Learned estimates of DFT results for materials that may not exist:

amorphous SnO2–Ga2O3–HfO2 (75.8 mol% SnO2, 9.9 mol% Ga2O3, 14.3 mol% HfO2) by ML-r²SCAN+rVV10 (remark: a learned potential made the glass) => formation energy -2.04 eV per atom
amorphous Fe45B33Si14Co8 by ML-r2SCAN (remark: a learned potential made the glass) => formation energy -0.05 eV per atom
amorphous Ta57Si43 oxynitride with 39% N by ML-r²SCAN+rVV10 (remark: a learned potential made the glass) => formation energy -2.19 eV per atom
amorphous Ba61B26Si13 oxide by ML-r²SCAN+rVV10 (remark: a learned potential made the glass) => formation energy -3.05 eV per atom
amorphous Al2O3–B2O3–BaO (35.5 mol% Al2O3, 25.8 mol% B2O3, 38.7 mol% BaO) by ML-r²SCAN+rVV10 (remark: a learned potential made the glass) => formation energy -3.07 eV per atom
Co74P17Zr5Sc4 glass by ML-r2SCAN (remark: a learned potential made the glass) => formation energy -0.21 eV per atom
amorphous Si0.53Hf0.29Y0.18O1.12N0.53 by ML-r²SCAN+rVV10 (remark: a learned potential made the glass) => formation energy -2.68 eV per atom
amorphous Al0.48Y0.2La0.19Hf0.13O1.12N0.3 by ML-r²SCAN+rVV10 (remark: a learned potential made the glass) => formation energy -3.07 eV per atom
amorphous Si70B17Al13 oxide by ML-r²SCAN+rVV10 (remark: a learned potential made the glass) => formation energy -2.91 eV per atom
amorphous Al2O3–SiO2–CaO (55 mol% Al2O3, 31 mol% SiO2, 14 mol% CaO) by ML-r²SCAN+rVV10 (remark: a learned potential made the glass) => formation energy -3.19 eV per atom
amorphous Ge8Te47Se45 by ML-r²SCAN+rVV10 (remark: a learned potential made the glass) => formation energy 0.04 eV per atom
amorphous Se31B28Al23Sb18 by ML-r²SCAN+rVV10 (remark: a learned potential made the glass) => formation energy -0.39 eV per atom
amorphous Si60P22Zr18 oxide by ML-r²SCAN+rVV10 (remark: a learned potential made the glass) => formation energy -2.94 eV per atom
amorphous TiO2–Ga2O3 (77.3 mol% TiO2, 22.7 mol% Ga2O3) by ML-r²SCAN+rVV10 (remark: a learned potential made the glass) => formation energy -2.87 eV per atom
amorphous P39Al29Ti18Ta14 oxide by ML-r²SCAN+rVV10 (remark: a learned potential made the glass) => formation energy -2.90 eV per atom
Ni64W25Ti11 glass by ML-r2SCAN (remark: a learned potential made the glass) => formation energy 0.01 eV per atom
amorphous TiO2–La2O3–Ta2O5 (85.1 mol% TiO2, 8.6 mol% La2O3, 6.3 mol% Ta2O5) by ML-r²SCAN+rVV10 (remark: a learned potential made the glass) => formation energy -3.38 eV per atom
amorphous HfO2-ZrO2-SiO2 (molar ratio 83:12:5) by ML-r²SCAN+rVV10 (remark: a learned potential made the glass) => formation energy -3.69 eV per atom
amorphous SnO2-SiO2-Al2O3 (molar ratio 88.7:8.2:3.1) by ML-r²SCAN+rVV10 (remark: a learned potential made the glass) => formation energy -1.89 eV per atom
amorphous S49P27Al14Se10 by ML-r²SCAN+rVV10 (remark: a learned potential made the glass) => formation energy -0.44 eV per atom
amorphous ZnO-SnO2-In2O3 (molar ratio 58:38.3:3.6) by ML-r²SCAN+rVV10 (remark: a learned potential made the glass) => formation energy -1.67 eV per atom
amorphous Al77Ni10Hf7La6 oxynitride with 50% N by ML-r²SCAN+rVV10 (remark: a learned potential made the glass) => formation energy -2.21 eV per atom
amorphous Te60Zr28Pt12 oxide by ML-r²SCAN+rVV10 (remark: a learned potential made the glass) => formation energy -1.84 eV per atom
amorphous ZrO2-Ta2O5 (molar ratio 95.3:4.7) by ML-r²SCAN+rVV10 (remark: a learned potential made the glass) => formation energy -3.61 eV per atom
amorphous H43N20In26Si11 at 1.967 g/cm³ by ML-r²SCAN+rVV10 (remark: a learned potential made the glass) => formation energy -0.23 eV per atom
amorphous Si0.55Mg0.24B0.15Al0.06O0.86N0.53 by ML-r²SCAN+rVV10 (remark: a learned potential made the glass) => formation energy -2.17 eV per atom
amorphous Ta2O5–TiO2–Nb2O5 (59.3 mol% Ta2O5, 37.4 mol% TiO2, 3.3 mol% Nb2O5) by ML-r²SCAN+rVV10 (remark: a learned potential made the glass) => formation energy -3.07 eV per atom
amorphous C17H22N9Si52 (density 1.983 g/cm³) by ML-r²SCAN+rVV10 (remark: a learned potential made the glass) => formation energy 0.04 eV per atom
Al74Pt15Cu6W5 glass by ML-r2SCAN (remark: a learned potential made the glass) => formation energy -0.30 eV per atom
amorphous Si0.95P0.05O1.65N0.25 by ML-r²SCAN+rVV10 (remark: a learned potential made the glass) => formation energy -2.63 eV per atom
amorphous B45Si37Al18 oxide by ML-r²SCAN+rVV10 (remark: a learned potential made the glass) => formation energy -2.80 eV per atom
amorphous SiO2–Al2O3–SrO (77.7 mol% SiO2, 14.3 mol% Al2O3, 8 mol% SrO) by ML-r²SCAN+rVV10 (remark: a learned potential made the glass) => formation energy -3.05 eV per atom